Machine-learning estimates for materials that may not exist

ML-r2SCAN+rVV10 with HSE06 band edges gives P4mm BaTiO3(100) on Pnma SrV2O6(100) a valence band offset Ev(film) − Ev(substrate) of 2.79 eV. ML-r2SCAN+rVV10 predicts that amorphous Ta65Al15Ni14Bi6 oxide (remark: a learned potential made the glass) has a density (d) of 7.10 g/cm³. ML-r²SCAN predicts that Ni3RuSi4 in Pm has a modulus of rigidity of 97 GPa. ML-r²SCAN predicts that the (001) surface of MgIn in Pmma has a surface energy per unit area of 0.55 J/m².